According to an ML model of a dielectric-dependent hybrid + SOC, La0.5Bi0.5Sc0.5In0.5O3/LaAl0.75Lu0.25O3 on SrTiO3(001) (remark: this method failed a lab check) has a hole barrier from the first layer into the second of 0.64 eV.